Machine-learning estimates, not calculations

- c-Si, substitutional Sn neighboring substitutional F: ML-predicted DFT-HSE06 E_b (isolated defects minus complex) for (F(Si)-Sn(Si))^{3+} formed from F(Si)^{3+} + Sn(Si)^{0} 0.67 eV
- 3C-SiC, C monovacancy neighboring substitutional Se on the Si site: ML-predicted DFT-HSE06 E_b (isolated defects minus complex) for neutral defects 3.2 eV
- bixbyite In2O3 [No. 206], interstitial vanadium atom neighboring substitutional Al on the In site: ML-estimated DFT-HSE06 E_b (isolated defects minus complex) for Fermi level at the host's own trapped hole's level 0.29 eV
- wurtzite GaN [P63mc], Be on Ga's site next to Lu on Ga's site: ML-DFT-HSE06 E_b (isolated defects minus complex) for Fermi level in the middle of the gap 0.17 eV
- w-AlN, interstitial Na atom neighboring substitutional Fe on the Al site: ML-predicted DFT-HSE06 E_b (isolated defects minus complex) for Fermi level at the conduction band minimum 0.99 eV
- o-HfO2 [No. 29], interstitial Fe atom neighboring substitutional N on the O site: estimated DFT-HSE06 E_b (isolated defects minus complex) for (N(O)-Fe(i))^{1+} formed from N(O)^{1-} + Fe(i)^{2+} 1.22 eV
- HfZrO4 [No. 7], substitutional Sr on the Hf site neighboring substitutional C on the O site, an ordered alloy: ML-DFT-HSE06 E_b (isolated defects minus complex) for (C(O)-Sr(Hf))^{4-} formed from C(O)^{2-} + Sr(Hf)^{2-} -1.28 eV
- zinc blende SiGe, Ge monovacancy neighboring substitutional O on the Ge site, an ordered alloy: ML-DFT-HSE06 E_b (isolated defects minus complex) for (O(Ge)-V(Ge))^{0} formed from O(Ge)^{0} + V(Ge)^{0} 1.8 eV